Estimated by a model fitted to DFT

formula  method  remark  W_sep [J/m^2]
ThOTe(001) grown on RbCaF₃(100)  ML-estimated r2SCAN+rVV10  -  0.26
1T'-MoTe₂(001) grown on Au(110)  ML-estimated r2SCAN+rVV10  -  1
Fm-3m HfN(100) on Fm-3m InTe(100)  ML-estimated r2SCAN+rVV10  -  1.71
NbGe₂(101̄1) grown on rhombohedral Ga₂O₃(011̄2)  ML-estimated r2SCAN+rVV10  this method failed a lab check: work of separation  1.47
InP(100) grown on GaSb(100)  ML-estimated r2SCAN+rVV10  -  2.76
V₂C(110) grown on InGaSb₂(100) [zincblende (110)]  ML-estimated r2SCAN+rVV10  this method failed a lab check: work of separation  3.25
Ir(001)/ζ-Fe2N-type Mo₂C(101) stack  ML-estimated r2SCAN+rVV10  this method has passed no lab check, and failed one on pairs that react  5.05
Fm-3m PbSe(100) on I4/mmm Ba2SnO4(001)  ML-estimated r2SCAN+rVV10  -  0.89
W₂B(211) grown on monoclinic HfO₂(111)  ML-estimated r2SCAN+rVV10  this method failed a lab check: work of separation  1.85
YCu₅(101̄0) grown on RbHoSe₂(112̄0)  ML-estimated r2SCAN+rVV10  this method failed a lab check: work of separation  1.36
Pm-3m HfRu(111) on Pm-3m HoMg(100)  ML-estimated r2SCAN+rVV10  -  3.73
La(111)/HfO₂(110) (polar orthorhombic hafnia type) stack  ML-estimated r2SCAN+rVV10  this method failed a lab check: a work of adhesion's change between two substrates  1.83
SrPd₂(100) grown on CuRhO₂(112̄0)  ML-estimated r2SCAN+rVV10  this method failed a lab check: work of separation  2.88
Re(0001)/B-terminated aluminium diboride-type HfB₂(0001) stack  ML-estimated r2SCAN+rVV10  this method has passed no lab check, and failed one on pairs that react  5.62
P4/nmm ZrSiS(001) on I41/amd YSi2(101)  ML-estimated r2SCAN+rVV10  -  0.95
F-43m BeS(110) on P21/c As2S3(010)  ML-estimated r2SCAN+rVV10  -  0.23
La(001)/C40-type NbSi₂(0001) stack  ML-estimated r2SCAN+rVV10  this method has passed no lab check, and failed one on pairs that react  2.65
CuCrO₂(11̄02) grown on AlSb(100)  ML-estimated r2SCAN+rVV10  -  1.31
Na(111) grown on Au(111)  ML-estimated r2SCAN+rVV10  -  1.57
MgAu(110) grown on Ag(100)  ML-estimated r2SCAN+rVV10  -  1.98
Pmc21 AlGaN2(100) [wurtzite (11-20)] on Fm-3m CdF2(111)  ML-estimated r2SCAN+rVV10  -  2.07
TbAs(100) grown on Na₄OI₂(001)  ML-estimated r2SCAN+rVV10  this method failed a lab check: work of separation  0.31
ZrTe₃(001) grown on YIr₂(100)  ML-estimated r2SCAN+rVV10  -  1.77
Nb₆C₅(111̄) grown on Ca(111)  ML-estimated r2SCAN+rVV10  -  2.43
NiMnSb(111) grown on AuSn(0001)  ML-estimated r2SCAN+rVV10  -  2.98
TbMg(111) grown on InGaSb₂(001) [zincblende (100)]  ML-estimated r2SCAN+rVV10  this method failed a lab check: work of separation  2.4
Fm-3m InTe(111) on Pm-3m TiRu(100)  ML-estimated r2SCAN+rVV10  -  2.5
Pm-3m Fe4N(110) on F-43m AlSb(110)  ML-estimated r2SCAN+rVV10  this method failed a lab check: work of separation  1.8
SrPd₂(100) grown on CaCl₂(010)  ML-estimated r2SCAN+rVV10  this method failed a lab check: work of separation  0.59
trigonal Pr₂O₃(0001) grown on LiF(100)  ML-estimated r2SCAN+rVV10  -  0.63
NdCd(100) grown on Na₂O(110)  ML-estimated r2SCAN+rVV10  this method failed a lab check: work of separation  1.62
ZrB₂(101̄1) grown on La₂GeI₂(0001)  ML-estimated r2SCAN+rVV10  this method failed a lab check: work of separation  0.51